# Learned estimates of DFT results for known or invented materials

[ML-r²SCAN] orthorhombic Lu6Si8Pd2Pt3 [Cmmm, no. 65]: compression modulus = 131 GPa
[ML-r²SCAN] trigonal Mn4Nb15V3 [P3m1, no. 156]: compression modulus = 149 GPa
[ML-r²SCAN] LaNiP [P63/mmc]: compression modulus = 114 GPa
[ML-r²SCAN] SrMg6Zn2 [P4/mmm]: compression modulus = 39.0 GPa
[ML-r²SCAN] hexagonal Hf2PtV3 [P6_3/mmc, no. 194]: compression modulus = 172 GPa
[ML-r²SCAN] orthorhombic Zn7Ga3Co6Cu5 [Cmmm, no. 65]: compression modulus = 137 GPa
[ML-r2SCAN+rVV10] DyY3S6 [P21/m]: compression modulus = 83 GPa
[ML-r²SCAN] AgGaGe [F-43m]: compression modulus = 74 GPa
[ML-r2SCAN+U] triclinic Sr15AgCu8O24 [P-1, no. 2]: compression modulus = 105 GPa
[ML-r2SCAN+rVV10] monoclinic La2Ag2Sn2SbP4Se13 [C2, no. 5]: compression modulus = 35.4 GPa
[ML-r²SCAN] monoclinic Sr2SiS4 [P2_1, no. 4]: compression modulus = 37.4 GPa
[ML-r²SCAN] tetragonal Co4Pt5 [I4/mmm, no. 139]: compression modulus = 231 GPa
[ML-r2SCAN+rVV10] monoclinic Ba2AlSe4 [P2_1/m, no. 11]: compression modulus = 36.2 GPa
[ML-r²SCAN] NaPdSn [Pnma]: compression modulus = 61 GPa
[ML-r²SCAN] tetragonal Pr9Sm3Sb20O48 [I4mm, no. 107]: compression modulus = 58 GPa
[ML-r²SCAN] rhombohedral Sc2Co3Os [R-3m, no. 166]: compression modulus = 161 GPa